| formula | space group | case | functional | remark | result |
|---|---|---|---|---|---|
| Sr6SeTe5 | C2/m | Te vacancy defect (Vac(Te)) | ML-hybrid DFT (HSE06) | further charges may be stable | (1+/0) defect level above the top of the valence band 2.22 eV |
| In0.9375Ga0.0625As0.9375Sb0.0625–InxAl1−xP (x = 0.5) heterointerface on a (001) GaAs substrate | - | - | ML-HSE06+SOC | this method failed a lab check | valence-band edge of In0.9375Ga0.0625As0.9375Sb0.0625 above that of In0.5Al0.5P 1.17 eV |
| SrRuPF | P4/nmm | - | ML-hybrid DFT (HSE06) | - | estimated E_gap 0.00 eV |
| Ba24Cr7MoO48 | Cm | - | ML-r²SCAN and HSE06 | - | εs 13.8 |